lithium selenide (110) (Fm-3m)/TaVO$_5$ (100) (Pnma) junction by ML-r2SCAN+rVV10 with HSE06 band edges -> valence band step from TaVO$_5$ to Li$_2$Se 2.90 eV
gadolinium aluminate (100) (Pnma)/silver selenate (011) (Fddd) junction by ML-r2SCAN+rVV10 with HSE06 band edges (remark: 4f levels left out) -> valence band step from Ag$_2$SeO$_4$ to GdAlO$_3$ 0.15 eV
yttrium orthosilicate (20-1) (C2/c)/potassium magnesium fluoride (110) (Pm-3m) junction by ML-r2SCAN+rVV10 with HSE06 band edges -> valence band step from KMgF$_3$ to Y$_2$SiO$_5$ 2.93 eV
R-3m KPrS2(10-14) on I4/mmm Ba2ZrS4(001) by ML-r2SCAN+rVV10 with HSE06 band edges (remark: 4f levels left out) -> valence band step from Ba$_2$ZrS$_4$ to KPrS$_2$ -0.26 eV
Imma Zn2SnO4(001) [spinel (100)] on P4/nmm BaHI(001) by ML-r2SCAN+rVV10 with HSE06 band edges -> valence band step from BaHI to Zn$_2$SnO$_4$ -0.66 eV
F-43m YPtSb(110) on Pm-3m Ca3SnO(110) by ML-r2SCAN+rVV10 with HSE06 band edges -> valence band step from Ca$_3$SnO to YPtSb -0.17 eV
silver thiophosphate (100) (Pmn2$_1$)/chromium nitride (100) (Fm-3m) junction by ML-r2SCAN+rVV10 with HSE06 band edges -> valence band step from CrN to Ag$_3$PS$_4$ -0.73 eV
copper indium telluride (110) (I-42d)/ThCu$_2$P$_2$ (0001) (P-3m1) junction by ML-r2SCAN+rVV10 with HSE06 band edges -> valence band step from ThCu$_2$P$_2$ to CuInTe$_2$ -0.06 eV
rubidium bromide (110) (Fm-3m)/tetraindium triselenide (100) (Pnnm) junction by ML-r2SCAN+rVV10 with HSE06 band edges -> valence band step from In$_4$Se$_3$ to RbBr -2.70 eV
barium chloride (100) (Pnma)/ScAlN$_2$ (010) (Pmc2$_1$) [wurtzite (10-10)] junction by ML-r2SCAN+rVV10 with HSE06 band edges -> valence band step from ScAlN$_2$ to BaCl$_2$ -3.11 eV
strontium tungstate (001) (I4$_1$/a)/zinc selenide (100) (F-43m) junction by ML-r2SCAN+rVV10 with HSE06 band edges -> valence band step from ZnSe to SrWO$_4$ -3.49 eV
iron diphosphide (010) (Pnnm)/zinc silicate (11-20) (R-3) junction by ML-r2SCAN+rVV10 with HSE06 band edges -> valence band step from Zn$_2$SiO$_4$ to FeP$_2$ 2.07 eV
thallium bismuth telluride (10-14) (R-3m)/ScAl$_3$N$_4$ (010) (Cm) [wurtzite (11-20)] junction by ML-r2SCAN+rVV10 with HSE06 band edges -> valence band step from ScAl$_3$N$_4$ to TlBiTe$_2$ 1.73 eV
silver indium telluride (001) (I-42d)/scandium oxide (100) (Ia-3) junction by ML-r2SCAN+rVV10 with HSE06 band edges -> valence band step from Sc$_2$O$_3$ to AgInTe$_2$ 2.98 eV
P41212 TeO2(101) on P-3m1 SrMg2Bi2(10-11) by ML-r2SCAN+rVV10 with HSE06 band edges -> valence band step from SrMg$_2$Bi$_2$ to TeO$_2$ -3.54 eV
lithium sulfide (110) (Fm-3m)/lutetium oxyfluoride (0001) (R-3m) junction by ML-r2SCAN+rVV10 with HSE06 band edges -> valence band step from LuOF to Li$_2$S 2.06 eV